Estimated by a model fitted to DFT

crystal  system  functional  pair binding energy (Si(Ga)^• + Na(i)^• → (Si(Ga)–Na(i))^••, energy cost of separating the pair) [eV]
GaN  complex of a Na interstitial and a substitutional Si impurity at the Ga site  surrogate HSE06  -0.49